Machine-learning estimates, not calculations

At the surrogate HSE06 level, the nearest-neighbour pair of one Si atom in an interstitial position and an extra C atom between lattice sites in diamond cubic Si (Fd-3m) (remark: shallow levels aren't counted) shows a +1/0 level relative to the VBM of 0.57 eV.
According to surrogate HSE06, Ga substituting for Si next to a Sc atom occupying a Si site in α-quartz SiO2 (remark: shallow levels aren't counted) has a transition level above valence band (+1/0) of 0.53 eV.
At the ML-estimated HSE06 level, the Zr vacancy beside an Al_Zr substitution in monoclinic ZrO2 (remark: shallow levels aren't counted) shows a position of the 0/-1 level above the VBM of 1.21 eV.
According to ML-estimated HSE06, W occupying one Ga site with the In-on-Ga substitution as its nearest neighbour in zinc-blende GaAs (remark: shallow levels aren't counted) has a +2/+1 charge-state transition energy above the VBM of 0.39 eV.
At the ML-HSE06 level, Mg on the Hf sublattice directly beside the Sn_Hf substitutional defect in ferroelectric orthorhombic HfO2 (remark: shallow levels aren't counted) shows a 0/-2 level, VBM-referenced of 1.29 eV.
According to ML-estimated HSE06, the nearest-neighbour pair of a single C atom replacing O and the Cd-on-Ga substitution in β-Ga2O3 (remark: shallow levels aren't counted) has a transition level above valence band (+5/+3) of 1.61 eV.
According to surrogate HSE06, Ga at a site normally held by C as a nearest neighbour of substitutional S on the C site in 4H-SiC (remark: shallow levels aren't counted) has a (0/-1) level measured from the valence band maximum of 3.05 eV.
At the ML-predicted HSE06 level, the Te_O substitutional defect with P at a site normally held by Ce as its nearest neighbour in fluorite CeO2 (remark: shallow levels aren't counted) shows a transition level above valence band (+5/+3) of 1.06 eV.
According to ML-HSE06, Li on the Y sublattice adjacent to Hf at a site normally held by Y in bixbyite Y2O3 (remark: shallow levels aren't counted) has a transition level for +1/0 relative to the VBM of 0.98 eV.
At the surrogate HSE06 level, the Cu_Hf-Mg_Hf complex in HfZrO4 (Pc) (an ordered alloy) (remark: shallow levels aren't counted) shows a thermodynamic charge transition level (-2/-3) from the valence band of 1.7 eV.
According to ML-HSE06, the nearest-neighbour configuration of Cd substituting for Al and a single Ga atom replacing Al in θ-Al2O3 (remark: shallow levels aren't counted) has an energy of the 0/-1 transition above the valence band top of 0.99 eV.
According to surrogate HSE06, Ga on Ge's site next to interstitial C in rutile GeO2 (P42/mnm) (remark: shallow levels aren't counted) has a transition level above valence band (+1/0) of 2.57 eV.
At the ML-estimated HSE06 level, a complex of a magnesium atom occupying a carbon site and a Cl_i interstitial in diamond (remark: shallow levels aren't counted) shows a transition level above valence band (+1/0) of 1.97 eV.
At the surrogate HSE06 level, one Li atom in place of a host Al atom paired with one Be atom in an interstitial position at nearest-neighbour distance in wurtzite AlN (remark: shallow levels aren't counted) shows a ε(+1/0) above the valence band maximum of 0.72 eV.
At the surrogate HSE06 level, Re on Ga's site next to interstitial Be in wurtzite GaN (P63mc) (remark: shallow levels aren't counted) shows a ε(+4/+3) referenced to the valence band edge of 0.62 eV.
At the ML-estimated HSE06 level, a nearest-neighbor pair of a zinc interstitial and an iodine atom occupying an oxygen site in zincite (ZnO) (remark: shallow levels aren't counted) shows a thermodynamic +2/+1 level above the valence band of 2.39 eV.